Estimated by a model fitted to DFT

Q: What does surrogate HSE give for interstitial Co next to interstitial O in diamond cubic Si in Fd-3m?
A: The binding energy (positive if they attract) (Co_i(+1) + O_i(0) → Co_i–O_i(+1)) is 0.41 eV.

Q: What does ML-predicted HSE give for a complex of a Sr substitutional on La and a Ti substitutional on La in rhombohedral lanthanum aluminate?
A: The binding energy (positive if they attract) (Sr_La(0) + Ti_La(+2) → Sr_La–Ti_La(+2)) is 0.25 eV.

Task: estimate the surrogate HSE result for a complex of a S substitutional on C and interstitial Cu in 4H-silicon carbide in P63mc.
Answer: binding energy (positive if they attract) (S_C(+1) + Cu_i(0) → S_C–Cu_i(+1)) 1.46 eV

Task: estimate the estimated HSE result for Br on O's site next to interstitial Cu in monoclinic HfO2 in P21/c.
Answer: binding energy (positive if they attract) (Br_O(+3) + Cu_i(+2) → Br_O–Cu_i(+5)) -1.06 eV

Task: estimate the ML-HSE result for a complex of a Li substitutional on Al and a Sb substitutional on Al in sapphire (alumina).
Answer: binding energy (positive if they attract) (Li_Al(-2) + Sb_Al(0) → Li_Al–Sb_Al(-2)) 0.33 eV

Task: estimate the ML-estimated HSE result for Ba on Zr's site next to Cd on Zr's site in HfZrO4 in Pc (an ordered alloy).
Answer: binding energy (positive if they attract) (between neutral defects) 1.04 eV

Task: estimate the surrogate HSE result for a complex of a W substitutional on Zr and interstitial Co in monoclinic zirconia.
Answer: binding energy (positive if they attract) (W_Zr(-1) + Co_i(0) → W_Zr–Co_i(-1)) 0.74 eV

Task: estimate the ML-estimated HSE result for a complex of an Al substitutional on Zn and a Ga substitutional on Zn in sphalerite zinc telluride.
Answer: binding energy (positive if they attract) (between neutral defects) 0.81 eV

Task: estimate the ML-HSE result for Ti on Al's site next to interstitial O in wurtzite AlN in P63mc.
Answer: binding energy (positive if they attract) (between neutral defects) 1.2 eV

Task: estimate the estimated HSE result for a complex of an In substitutional on Ga and interstitial N in zinc blende gallium arsenide in F-43m.
Answer: binding energy (positive if they attract) (Fermi level at mid-gap) 0.09 eV

Task: estimate the estimated HSE result for B on Be's site next to B on Be's site in wurtzite BeO in P63mc.
Answer: binding energy (positive if they attract) (B_Be(-3) + B_Be(-1) → B_Be–B_Be(-4)) 0.72 eV

Q: What does ML-estimated HSE give for Ga on Ti's site next to interstitial Li in anatase TiO2 in I41/amd?
A: The binding energy (positive if they attract) (Ga_Ti(-1) + Li_i(+1) → Ga_Ti–Li_i(0)) is 0.26 eV.

Task: estimate the ML-HSE result for a complex of a Sc substitutional on In and a W substitutional on In in IGZO (InGaZnO4) in P2/m (an ordered alloy).
Answer: binding energy (positive if they attract) (Sc_In(0) + W_In(+1) → Sc_In–W_In(+1)) 0.08 eV

Task: estimate the ML-predicted HSE result for a complex of a C substitutional on N and a Cu substitutional on B in hexagonal boron nitride.
Answer: binding energy (positive if they attract) (between neutral defects) 1.41 eV

Task: estimate the surrogate HSE result for a complex of a C substitutional on Si and an Y substitutional on Si in beta-silicon nitride.
Answer: binding energy (positive if they attract) (C_Si(0) + Y_Si(-1) → C_Si–Y_Si(-1)) 0.95 eV

Task: estimate the surrogate HSE result for Lu on Y's site next to interstitial Mn in cubic Y2O3 in Ia-3.
Answer: binding energy (positive if they attract) (Fermi level at the conduction band's bottom) 0.09 eV

Task: estimate the surrogate HSE result for a complex of a Fe substitutional on Ga and a Nb substitutional on Ga in hexagonal gallium nitride.
Answer: binding energy (positive if they attract) (between neutral defects) 0.69 eV

Task: estimate the ML-estimated HSE result for a complex of a Na substitutional on Ga and the O self-interstitial in beta-gallium oxide in C2/m.
Answer: binding energy (positive if they attract) (Fermi level at the conduction band's bottom) -0.67 eV

Task: estimate the estimated HSE result for interstitial Cu next to interstitial Fe in zinc-blende SiGe in F-43m (an ordered alloy).
Answer: binding energy (positive if they attract) (Cu_i(+1) + Fe_i(+1) → Cu_i–Fe_i(+2)) -0.01 eV

Task: estimate the ML-predicted HSE result for a complex of an As substitutional on F and a Cl substitutional on F in cubic calcium fluoride.
Answer: binding energy (positive if they attract) (between neutral defects) 1.32 eV

Q: What does ML-estimated HSE give for a complex of an Al substitutional on Hf and the O self-interstitial in hafnon (hafnium silicate)?
A: The binding energy (positive if they attract) (Al_Hf(-1) + O_i(+1) → Al_Hf–O_i(0)) is 1.55 eV.

Task: estimate the ML-HSE result for a complex of a Ga substitutional on Zn and interstitial Ni in zincite (zinc oxide).
Answer: binding energy (positive if they attract) (Ga_Zn(+1) + Ni_i(0) → Ga_Zn–Ni_i(+1)) -0.01 eV

Q: What does ML-predicted HSE give for a complex of a W substitutional on Sn and a Zn substitutional on Sn in alpha-tin monoxide in P4/nmm?
A: The binding energy (positive if they attract) (Fermi level at mid-gap) is 0.89 eV.

Task: estimate the ML-HSE result for a complex of a P substitutional on Si and a Sc substitutional on Si in α-quartz silica.
Answer: binding energy (positive if they attract) (P_Si(+1) + Sc_Si(0) → P_Si–Sc_Si(+1)) 0.69 eV

Task: estimate the ML-HSE result for a complex of a Te substitutional on P and interstitial Cl in zinc blende gallium phosphide.
Answer: binding energy (positive if they attract) (between neutral defects) 1.61 eV

Q: What does ML-predicted HSE give for a complex of a C substitutional on S and a Mg substitutional on W in 2H-tungsten disulfide in P63/mmc?
A: The binding energy (positive if they attract) (Fermi level at the valence band's top) is 1.16 eV.